Predictions of a model fitted to DFT (not first-principles results):

- Zr3GeO8(001) (I-42m) with a ZnS(100) (F-43m) overlayer: ML-r2SCAN+rVV10 with HSE06 band edges valence-band edge of the film above that of the substrate 2.86 eV
- Pna21 ZnCl2(010) on Pnma Ca2SiO4(100): ML-r2SCAN+rVV10 with HSE06 band edges valence-band edge of the film above that of the substrate -0.62 eV
- Sc2Si2O7(010) (C2/m) with a BeO(11-20) (P6_3mc) overlayer: ML-r2SCAN+rVV10 with HSE06 band edges valence-band edge of the film above that of the substrate -0.27 eV
- PbZrO3(001) (Pbam) with a FeSe2(010) (Pnnm) overlayer: ML-r2SCAN+rVV10 with HSE06 band edges valence-band edge of the film above that of the substrate 0.72 eV
- NaI(100) (Fm-3m) with a CuAlO2(10-10) (P6_3/mmc) overlayer: ML-r2SCAN+rVV10 with HSE06 band edges valence-band edge of the film above that of the substrate 0.03 eV
- Ge(110) (Fd-3m) with a ZnAs(010) (Pbca) overlayer, lattice match 2: ML-r2SCAN+rVV10 with HSE06 band edges valence-band edge of the film above that of the substrate -0.47 eV
- TeO2(101) (P4_12_12) with an AlWO4(20-1) (C2/m) overlayer: ML-r2SCAN+rVV10 with HSE06 band edges valence-band edge of the film above that of the substrate 0.06 eV
- CuBr(110) (F-43m) with a CsICl2(11-20) (R-3m) overlayer: ML-r2SCAN+rVV10 with HSE06 band edges valence-band edge of the film above that of the substrate -1.40 eV
- CdAs2O6(10-10) (P-31m) with a BP(110) (F-43m) overlayer: ML-r2SCAN+rVV10 with HSE06 band edges valence-band edge of the film above that of the substrate 3.16 eV
- CaZrO3(001) (Pnma) with a NaScO2(10-14) (R-3m) overlayer: ML-r2SCAN+rVV10 with HSE06 band edges valence-band edge of the film above that of the substrate 0.28 eV
- 4H SiC(10-10) with a KAs(001) (P2_12_12_1) overlayer: ML-r2SCAN+rVV10 with HSE06 band edges valence-band edge of the film above that of the substrate 1.14 eV
- Si(110) (Fd-3m) with a Rb2TeCl6(100) (Fm-3m) overlayer, lattice match 4: ML-r2SCAN+rVV10 with HSE06 band edges valence-band edge of the film above that of the substrate -1.43 eV